# Surrogate-model predictions for materials that may not exist (not simulated directly)

## rhombohedral bismuth telluride (0001) with a trigonal tantalum hemicarbide (0001) overlayer
ML-r2SCAN+rVV10 with HSE06 band edges results
remark: this method failed a lab check
electron barrier: -0.72 eV

## BiHgCs in #11
ML-HSE06 results
predicted band gap: 0.38 eV